Learned estimates of DFT results for real and hypothetical materials:

formula	space group	theory	resistivity scaling figure of merit ρλ for the best axis [×10⁻¹⁶ Ω m²]
scandium cobalt gallium silicide (Sc3CoGa3Si2)	P-62m	ML-r2SCAN	23
La3Ir7Ga2	R-3m	ML-r2SCAN	27
MnOCu2	Imm2	ML-r2SCAN	19
intermetallic Lu3GaRu2	Immm	ML-r2SCAN	13
intermetallic TaCoZn	Cmcm	ML-r2SCAN	12
intermetallic Y3Ir2Cu9	Immm	ML-r2SCAN	13
calcium indium copper antimonide (CaInCu7Sb2)	C2/m	ML-r2SCAN	15
YZn12Si2Ni11Rh3	P-1	ML-r2SCAN	13
intermetallic Li2Nd2Nb3	Cmcm	ML-r2SCAN	14
intermetallic Y2CuIn3	Imm2	ML-r2SCAN	13
Zr2Mn2InSi2Tc2	Pm	ML-r2SCAN	25
intermetallic RuPd2Zn3	P6/mmm	ML-r2SCAN	11
intermetallic Nb2Pt9Cu	P41	ML-r2SCAN	19
intermetallic Rh4Fe2Ga3	P-3m1	ML-r2SCAN	15
intermetallic ZrZnAl3	P21/m	ML-r2SCAN	16
intermetallic Fe2CoIr5	Amm2	ML-r2SCAN	10